Values estimated by a neural network:

compound	space group	system	method	remark	result
Zr4MnZn3	P4/mmm	-	ML-r²SCAN	-	predicted energy band gap 0.0 eV
Pt4AgGe	Amm2	-	ML-r²SCAN	-	free-carrier plasma frequency 5.0 eV
junction between CdMgS (Cd content 31.25%) and Si0.71875Ge0.1875Sn0.09375 on Si(001)	-	-	ML-HSE06 with spin–orbit coupling	this method failed a lab check	conduction band step from the first layer to the second layer -0.1 eV
Ca5As3(10-12)	P6_3/mcm	-	ML-DFT-LDA	-	vacuum work function 3.2 eV
Th2BeS5	C2/c	-	ML-r2SCAN and HSE06	-	ε(0) 20
TiN(001) deposited on MgWO4(010)	-	-	ML-r2SCAN+rVV10	this method failed a lab check	interfacial cleavage energy 0.8 J/m²
ZnIr5W4	P4/mmm	-	ML-r²SCAN	-	free-carrier plasma frequency 6.4 eV
NiBaNa2Sb2O8	P2_1	-	ML-r2SCAN+U	without LO-TO splitting	top zone-centre optical mode 757 1/cm
Pm-3m Ti3InN(100) on Pnma SrCaSi(100)	-	-	ML-r2SCAN+rVV10	this method failed a lab check	work of separation (WoS) 1.3 J/m²
I-42d MgGeAs2(001)/Pnma Ca2SiO4(100) junction	-	-	ML-r2SCAN+rVV10	this method failed a lab check	work of separation (WoS) 1.0 J/m²
Cd2SeS	P-4m2	Zn_S defect, growth conditions giving the lowest defect formation energy	ML-r2SCAN+rVV10 with HSE06 band edges	further charges may be stable	midgap formation energy 1.4 eV
LiAsTeO6	R3	-	ML-r2SCAN+rVV10	without LO-TO splitting	top zone-centre optical mode 814 1/cm
Sn2Mn2SrGeSe6	Immm	-	ML-r²SCAN	-	electron effective mass 0.4 mₑ
ZrLuOx glass (Zr:Lu = 92:8)	-	-	ML-r²SCAN	a learned potential made the glass	static relative permittivity 23
La2Pt4ScSb3	P-4m2	-	ML-r²SCAN	-	predicted energy band gap 0.0 eV
CaFe2GeRuO9	P-1	-	ML-r2SCAN+U and HSE06	-	ε(0) 23
Mg2CuAuLa2	P-6m2	-	ML-r²SCAN	-	modulus of elasticity in shear 16 GPa
InCaP12ON21	P2_1/m	-	ML-r2SCAN+rVV10	-	predicted energy band gap 3.0 eV
U3PaRb4S12	Im-3m	-	ML-r2SCAN and r2SCAN+rVV10	-	ε(0) 32
amorphous Sb61La39 oxynitride with 32% N	-	-	ML-HSE	a learned potential made the glass	predicted band gap including tail states 3.0 eV
Ga	Fm-3m	bismuth dissolved at low concentration	ML-r²SCAN	-	impurity solution energy relative to its pure element 1.2 eV
W(110) deposited on LaGaO3(100)	-	-	ML-r2SCAN+rVV10 with HSE06 band edges	-	n-type SBH 1.6 eV
Sr2LaYMg4	P-3m1	-	ML-r²SCAN	-	E_form 0.0 eV/atom
Sr-O-N glass (N/(N+O) = 0.15)	-	-	ML-r2SCAN+rVV10	a learned potential made the glass	formation energy E_f -2.4 eV/atom